Properties predicted by machine learning for known or invented materials

[ML-HSE06, of the electrons alone, at long wavelengths] La2ZnPdO6 [P21/c]: optical birefringence = 0.030
[ML-DFT-HSE06] ErBi₂O₄Cl [P4/mmm]: optical birefringence = 0.135
[ML-r2SCAN and r2SCAN+rVV10] Ba2SrAs2 [Ibam]: optical birefringence = 0.183
[ML-DFT-r2SCAN] SrBeS2 [I-42d]: optical birefringence = 0.063
[ML-r2SCAN and r2SCAN+rVV10] TiNBr [Pmmn]: optical birefringence = 0.992
[ML-DFT-r2SCAN] ZrVO₅ [P2₁/c]: optical birefringence = 0.107
[ML-DFT-HSE06] Be₂CON₂ [Pmn2₁]: optical birefringence = 0.384
[ML-DFT-r2SCAN] CaSc₃InO₇ [Pbam]: optical birefringence = 0.044
[ML-r2SCAN and r2SCAN+rVV10] Bi2BTe6P [Pm]: optical birefringence = 1.302
[ML-r2SCAN and r2SCAN+rVV10] ZnAl₂Te₂Se₂ [P1]: optical birefringence = 0.049
[ML-DFT-HSE06] K₂SnF₆ [P4₂/mnm]: optical birefringence = 0.007
[ML-DFT-r2SCAN] Y₄Hf₃O₁₂ [P1]: optical birefringence = 0.036